Rough figures, taken from calculations and perturbed at random.

Property: migration barrier (within the (0 0 1) plane); system: Fe hopping between interstitial positions in bulk 2H-molybdenum(IV) sulfide (singly positive, unpaired electrons: 3); approximate r²SCAN value: 0.7 eV.
Modelling C hopping between interstitial positions in rutile germanium oxide (doubly positive) with approximate HSE06, one finds that the migration barrier (in all three dimensions) is 3.40 eV.
Property: migration barrier (within the (0 0 1) plane); system: Zn hopping between interstitial positions in hexagonal lanthanum(III) oxide (net charge 0); approximate HSE06 value: about 0.86 eV.
Within approximate r²SCAN, the migration barrier (within the (0 0 1) plane) for B hopping between interstitial positions in zinc(II) oxide (ZnO) (triply positive) comes to about 1.56 eV.
The approximate r²SCAN result for the migration barrier (within the (0 0 1) plane) of Cr migration by the interstitial mechanism in AlN (P63mc, wurtzite, charge 0) (remark: At the highest saddle the closed shell isn't the lowest electronic state; If the spin changes on the way, to 4 unpaired electrons, the barrier in r2SCAN could be as low as 1.31 eV; If the spin changes on the way, to 4 unpaired electrons, the barrier in HSE06 could be as low as 1.23 eV; If the spin changes on the way, to 2 unpaired electrons, the barrier in r2SCAN in the smaller cell could be as low as 1.58 eV) is 3.08 eV.
Question: For Sn hopping between interstitial positions in zircon-type ZrSiO4 (net charge +4) (remark: In r2SCAN a form with the displaced host atom further from the guest, or the host further rearranged, lies up to 0.6 eV below the lowest compact form), what is the migration barrier (along [0 0 1]) in approximate r²SCAN? Answer: about 0.21 eV.
Applied to P migration by the interstitial mechanism in BAs (F-43m, zinc-blende, charge +1), approximate r²SCAN gives the migration barrier (in all three dimensions) as 1.2 eV.
Next is vacancy-mediated Sn diffusion on the Hf sublattice in polar orthorhombic hafnium dioxide (net charge -4) (remark: The r2SCAN search in the smaller supercell gave a path whose top lies 0.5 eV above this path's highest saddle in that same cell; The r2SCAN search in 96 sites also met a path whose top is at only about 2.2 eV), where approximate HSE06 puts the migration barrier (along [0 0 1]) at 2.16 eV.
The migration barrier (in all three dimensions) for As hopping between interstitial positions in zinc telluride (ZnTe) (singly negative), according to approximate HSE06, is 0.06 eV.
Estimated migration barrier (in all three dimensions) for vacancy-mediated F diffusion on the N sublattice in titanium mononitride (TiN) (approximate r²SCAN): about 2.9 eV.
The approximate r²SCAN migration barrier (in all three dimensions) for Al migration by the interstitial mechanism in SiGe (F-43m, ordered zinc-blende, charge +1) (remark: At the highest saddle the closed shell isn't the lowest electronic state; If the spin changes on the way, to 2 unpaired electrons, the barrier in r2SCAN could be as low as 1.22 eV) is 1.5 eV.
In the approximate r²SCAN description of vacancy-mediated C diffusion on the O sublattice in corundum aluminium oxide (doubly negative) (remark: At the highest saddle the closed shell isn't the lowest electronic state), the migration barrier (in all three dimensions) is about 4.75 eV.
For a system consisting of Ge migration by the interstitial mechanism in LaAlO3 (R-3c, rhombohedral, charge 0) (remark: r2SCAN's barrier changed by -0.39 eV from the smaller supercell to the larger, so it may not be converged in the cell's size), the approximate HSE06 migration barrier (in all three dimensions) is 1.99 eV.
Evaluating the migration barrier (in all three dimensions) for F migration by the vacancy mechanism in Sc2O3 (Ia-3, bixbyite, on O's site, paired with a vacancy of O, charge +1) (remark: At the highest saddle the closed shell isn't the lowest electronic state) with approximate r²SCAN gives about 2.60 eV.
